Surrogate-model predictions

| Crystal | Symmetry | System | Functional | Remark | Result |
|---|---|---|---|---|---|
| β-Si3N4 | - | V_N-V_N complex | estimated HSE06 | - | binding energy of the pair in charge state 0 1.67 eV |
| rutile GeO2 | - | Si in place of one Ge atom next to Sr in place of one Ge atom | ML-estimated HSE06 | shallow levels aren't counted | transition level above valence band (+2/+1) 0.09 eV |
| In0.5Ga0.5As, with In and Ga in alternate (001) planes (the real alloy is mostly random) | - | complex of a Te_As substitution and Zn replacing a Ga atom | estimated HSE06 | - | binding energy with pair and constituents neutral 1.07 eV |
| rutile TiO2 | P42/mnm | first-neighbour pair formed by Lu at a site normally held by Ti and one Hf atom in place of a host Ti atom | surrogate HSE06 | - | energy lowering upon pairing, Hf_Ti(0) + Lu_Ti(0) → Hf_Ti–Lu_Ti(0) -0.03 eV |
| wurtzite AlN | - | complex of the P_N substitutional defect and Zr at a site normally held by Al at nearest-neighbour separation | ML-predicted HSE06 | shallow levels aren't counted | thermodynamic charge transition level (+4/+3) from the valence band 0.02 eV |
| germanium | - | complex of Au replacing a Ge atom and substitutional Zn on the Ge sublattice | estimated HSE06 | - | E_B (neutral) 0.98 eV |
| rutile SnO2 | - | complex of the Ag_Sn substitutional defect and a vacant Sn site at nearest-neighbour separation | ML-HSE06 | shallow levels aren't counted | transition level below conduction band (+1/0) 2.15 eV |
| GaP | - | F substituting P and migrating via a P vacancy, q = +1, zinc-blende | ML-estimated HSE06 | - | migration energy 2.69 eV |
| zinc-blende GaAs | - | nearest-neighbor pair of Y substituting for Ga and an Y_Ga substitution | ML-estimated HSE06 | - | reaction energy gain for Y_Ga(0) + Y_Ga(0) → Y_Ga–Y_Ga(0) -0.1 eV |
| In2O3 | Ia-3 | interstitial W diffusion, bixbyite, charge +4 | estimated r2SCAN | - | migration barrier 1.69 eV |
| α-Al2O3 | - | N_O-F_i complex | ML-estimated HSE06 | - | binding energy of the neutral pair 1.53 eV |
| diamond cubic Si | - | nearest-neighbour pair of the Mn interstitial and the Ni interstitial | estimated HSE06 | - | pair binding energy at total charge +2 0.22 eV |
| hafnon (HfSiO4) | - | 1NN complex of Na at a site normally held by Si with Ga substituting for Hf | ML-estimated HSE06 | shallow levels aren't counted | E_C − ε(-1/-2) 5.27 eV |
| hexagonal La2O3 | - | vacant oxygen site beside gallium on the lanthanum site | ML-estimated HSE06 | - | binding energy associated with Ga_La(-2) + v_O(0) → Ga_La–v_O(-2) 0.59 eV |
| fluorite-type NiSi2 | - | Ni-site Cd with an adjacent Ni vacancy | ML-estimated r2SCAN | - | kinetic barrier to long-range diffusion 3.49 eV |
| wurtzite GaN | - | V_N defect with an extra Cu atom between lattice sites as its nearest neighbour | ML-predicted HSE06 | - | reaction energy gain for v_N(0) + Cu_i(+1) → v_N–Cu_i(+1) 1.47 eV |
| 2H-MoS2 | - | Ca_Mo-Ta_Mo pair | ML-HSE06 | shallow levels aren't counted | E(-1/-2) − E_VBM 0.72 eV |
| CdTe | - | interstitially diffusing Mo in charge state +2, zinc-blende | surrogate r2SCAN | - | energy barrier for diffusion (excluding formation) 0.87 eV |
| α-quartz SiO2 | - | C in place of one O atom next to a Si vacancy | estimated HSE06 | - | binding energy for E_F pinned at the valence band's top 10.2 eV |
| 3C-SiC | - | Fe on interstitial sites carrying total charge +3 | ML-r2SCAN | - | migration barrier 3.01 eV |
| zinc-blende SiGe | F-43m | V_Ge defect in the first coordination shell of the Mg-on-Ge substitution, an ordered alloy | surrogate HSE06 | - | neutral-state association energy 1.47 eV |
| sinoite (Si2N2O) | - | interstitial carbon beside substitutional phosphorus on the silicon sublattice | estimated HSE06 | - | binding energy (positive if they attract) (between neutral defects) 2.9 eV |
| β-Ga2O3 | - | nearest-neighbour configuration of an extra Cr atom between lattice sites and a single As atom replacing O | estimated HSE06 | - | fixed-charge binding energy for As_O(+3) + Cr_i(+2) → As_O–Cr_i(+5) -1.05 eV |
| monoclinic HfO2 | P21/c | Y_Hf-N_i pair | ML-HSE06 | shallow levels aren't counted | -1/-2 thermodynamic level (from VBM) 2.86 eV |
| wurtzite BeO | - | C_Be-In_Be complex | ML-estimated HSE06 | - | binding energy, neutral complex from neutral partners 1.8 eV |
| h-BN | - | S substituting for N as a nearest neighbour of the K interstitial | ML-predicted HSE06 | shallow levels aren't counted | E(+1/0) − E_VBM 3.66 eV |
| ZnS | F-43m | interstitial Lu carrying total charge +3, zinc-blende | ML-predicted HSE06 | - | migration energy 1.37 eV |
| Rh | - | Rh-site In with an adjacent Rh vacancy, fcc | ML-r2SCAN | - | migration barrier 1.99 eV |
| wurtzite ZnO | - | nearest-neighbor pair of a C_i interstitial and substitutional Si on the Zn sublattice | ML-predicted HSE06 | - | E_B (neutral) 0.37 eV |
| diamond | - | Be occupying one C site and Ti at a site normally held by C side by side | surrogate HSE06 | shallow levels aren't counted | location of ε(0/-1) above the valence band edge 3.09 eV |
| cubic Y2O3 | Ia-3 | extra, interstitial iron atom beside a Hf_Y substitution | ML-predicted HSE06 | - | pair binding energy at total charge +1 0.23 eV |
| zinc-blende BAs | - | interstitial Br in charge state -1 | ML-r2SCAN | - | kinetic barrier to long-range diffusion 1.3 eV |